{"compound": "Pm-3n W(110) on F-43m GaP(110)", "method": "ML-r2SCAN+rVV10 with HSE06 band edges", "remark": "this method failed a lab check", "electron barrier [eV]": 1.14}
{"compound": "MgPd(111) [Pm-3m] deposited on SnF3(110) [Fm-3m]", "method": "ML-r2SCAN+rVV10 with HSE06 band edges", "remark": "this method failed a lab check", "electron barrier [eV]": 0.96}
{"compound": "Rh(100) [Fm-3m] deposited on Zn2SnO4(001) [Imma] [spinel (100)]", "method": "ML-r2SCAN+rVV10 with HSE06 band edges", "remark": "this method failed a lab check", "electron barrier [eV]": 0.42}
{"compound": "TiW(111) [Fd-3m] [bcc (111)] deposited on CsAlF4(001) [P4/mbm]", "method": "ML-r2SCAN+rVV10 with HSE06 band edges", "remark": "this method failed a lab check", "electron barrier [eV]": 2.78}